Note: every value here is a machine-learned estimate of the named method's result; none was calculated or measured. Some random noise has been added.

In this work, the solute segregation energy (energy with the dopant at its preferred interface site less that with it in the semiconductor) for interstitial zirconium at an interface site in the NbIr/Si (110) stack (remark: an idealized interface) at the surrogate r2SCAN meta-GGA level is -3.10 eV.
The surrogate r2SCAN meta-GGA functional places the interfacial segregation energy (energy at the preferred interface site, taking the semiconductor interior as zero) for an interstitial zirconium atom at an interface site in the CuAl (relaxed from COD 9017528)/Si (001) stack (remark: an idealized interface) at -2.58 eV.
In this work, the best-site segregation energy (interface minus semiconductor interior) for carbon at a site normally held by Si at an interface site in the YSb (rock salt)/Si (001) stack (remark: an idealized interface) at the surrogate r2SCAN meta-GGA level is -0.6 eV.
Within surrogate r2SCAN meta-GGA, the segregation energy (energy change on moving the dopant from inside the semiconductor to its most stable interface site) for the Bi_Ge substitutional defect at the interface that Ge (111) forms with Ni2B (remark: an idealized interface) comes to -0.80 eV.
